Surrogate-model predictions

We ran surrogate HSE06 on substitutional Si neighboring substitutional Cl (SiGe–ClGe) in Ge-I and found that its association energy for Cl(Ge)⁺² + Si(Ge)⁰ → (Cl(Ge)-Si(Ge))⁺² (energy released on pairing) is 0.13 eV.

When an interstitial vanadium atom neighboring an interstitial Li atom in diamond cubic Si is calculated with ML-predicted HSE06, the association energy for Liᵢ⁺¹ + vanadiumᵢ⁰ + e⁻ → (Liᵢ-vanadiumᵢ)⁰ (energy released on pairing) is 0.65 eV.

When an interstitial vanadium atom neighboring antisite Si on the N sublattice in β-N₄Si₃ is calculated with surrogate HSE06, the association energy for neutral pair from neutral constituents (energy released on pairing) is 3.08 eV.

When substitutional O on the Se site neighboring substitutional F on the Se site (OSe–FSe) in 2H-Se₂W is calculated with ML-predicted HSE06, the association energy for EF = Ev + Eg/2 (energy released on pairing) is 0.36 eV.

We ran surrogate HSE06 on substitutional Ta on the Ga site neighboring substitutional Si on the Sb site (TaGa–SiSb) in cubic GaSb and found that its association energy for Si(Sb)⁻¹ + Ta(Ga)⁰ → (Si(Sb)-Ta(Ga))⁻¹ (energy released on pairing) is 0.03 eV.

We ran ML-HSE06 on an interstitial H atom neighboring substitutional Cu on the Zn site (Hᵢ–Cu(Zn)) in zinc-blende SZn and found that its association energy for p-type limit, EF = Ev (energy released on pairing) is 0.4 eV.

We ran ML-HSE06 on substitutional Y on the Al site neighboring substitutional As on the Al site (YAl–AsAl) in alpha-Al₂O₃ and found that its association energy for As(Al)⁻² + Y(Al)⁰ → (As(Al)-Y(Al))⁻² (energy released on pairing) is 0.47 eV.

When substitutional Ta on the Zr site neighboring substitutional Se on the O site (TaZr–SeO) in monoclinic O₂Zr (No. 14) is calculated with estimated HSE06, the association energy for neutral pair from neutral constituents (energy released on pairing) is 0.3 eV.

We ran ML-predicted HSE06 on a vacancy of O next to interstitial Zn in wurtzite ZnO (P63mc) and found that its association energy for neutral pair from neutral constituents (energy released on pairing) is 0.85 eV.

When substitutional Y on the Hf site neighboring substitutional Mo on the Hf site (YHf–MoHf) in ferroelectric orthorhombic HfO₂ is calculated with surrogate HSE06, the association energy for Fermi level at the host's own trapped hole's level (energy released on pairing) is 0.02 eV.

When an O vacancy defect neighboring substitutional S on the O site (VO–SO) in sinoite (N₂OSi₂) is calculated with ML-predicted HSE06, the association energy for S(O)⁰ + Vac(O)⁻¹ → (S(O)-Vac(O))⁻¹ (energy released on pairing) is 0.5 eV.

When Ag on Al's site next to interstitial H in wurtzite AlN (P63mc) is calculated with ML-predicted HSE06, the association energy for Ag(Al)⁻² + Hᵢ⁺¹ → (Ag(Al)-Hᵢ)⁻¹ (energy released on pairing) is 2.23 eV.

We ran ML-estimated HSE06 on As on Mg's site next to interstitial Mn in MgO (Fm-3m) and found that its association energy for As(Mg)⁻¹ + Mnᵢ⁻¹ → (As(Mg)-Mnᵢ)⁻² (energy released on pairing) is 1.7 eV.

When substitutional Na on the Zn site neighboring substitutional Mg on the In site (NaZn–MgIn) in GaInO₄Zn (No. 10) (ordered alloy structure) is calculated with surrogate HSE06, the association energy for Mg(In)⁰ + Na(Zn)⁻¹ → (Mg(In)-Na(Zn))⁻¹ (energy released on pairing) is 0.23 eV.

When substitutional Zn on the Al site neighboring antisite Al on the As sublattice (ZnAl–AlAs) in zinc-blende AlAs (No. 216) is calculated with ML-HSE06, the association energy for Al(As)⁺² + Zn(Al)⁻¹ + h⁺ → (Al(As)-Zn(Al))⁺² (energy released on pairing) is 1.41 eV.

When an interstitial Ni atom neighboring substitutional Sn on the Ge site (Niᵢ–Sn(Ge)) in zinc-blende GeSi (ordered alloy structure) is calculated with estimated HSE06, the association energy for Sn(Ge)⁰ + Niᵢ⁺¹ → (Sn(Ge)-Niᵢ)⁺¹ (energy released on pairing) is 0.06 eV.

We ran surrogate HSE06 on an interstitial vanadium atom neighboring substitutional B on the C site in 4H-CSi (No. 186) and found that its association energy for B(C)⁰ + vanadiumᵢ⁺² → (B(C)-vanadiumᵢ)⁺² (energy released on pairing) is 2.41 eV.

We ran ML-HSE06 on substitutional Sn on the Ge site neighboring substitutional Si on the Ge site (SnGe–SiGe) in quartz-type GeO₂ and found that its association energy for Si(Ge)⁰ + Sn(Ge)⁰ → (Si(Ge)-Sn(Ge))⁰ (energy released on pairing) is 0.05 eV.

When Nb on Mo's site next to a vacancy of S in 2H-MoS2 (P63/mmc) is calculated with ML-HSE06, the association energy for Nb(Mo)⁻¹ + Vac(S)⁰ → (Nb(Mo)-Vac(S))⁻¹ (energy released on pairing) is 0.06 eV.

We ran estimated HSE06 on substitutional La on the Si site neighboring substitutional B on the Si site (LaSi–BSi) in zircon-type HfO₄Si and found that its association energy for B(Si)⁰ + La(Si)⁺¹ → (B(Si)-La(Si))⁺¹ (energy released on pairing) is 1.67 eV.

We ran surrogate HSE06 on an O interstitial neighboring substitutional As on the O site (Oᵢ–As(O)) in HfO₄Zr (No. 7) (ordered alloy structure) and found that its association energy for As(O)⁺³ + Oᵢ⁰ → (As(O)-Oᵢ)⁺³ (energy released on pairing) is 3.45 eV.

When an interstitial Ni atom neighboring substitutional Li on the In site (Niᵢ–Li(In)) in cubic In₂O₃ is calculated with surrogate HSE06, the association energy for Li(In)⁻¹ + Niᵢ⁺² → (Li(In)-Niᵢ)⁺¹ (energy released on pairing) is 2.29 eV.

We ran estimated HSE06 on Cl on As's site next to a vacancy of As in zinc-blende GaAs (F-43m) and found that its association energy for Cl(As)⁺¹ + Vac(As)⁻¹ → (Cl(As)-Vac(As))⁰ (energy released on pairing) is 0.97 eV.

When an interstitial H atom neighboring substitutional La on the Ga site (Hᵢ–La(Ga)) in hexagonal GaN is calculated with ML-predicted HSE06, the association energy for p-type limit, EF = Ev (energy released on pairing) is 0.48 eV.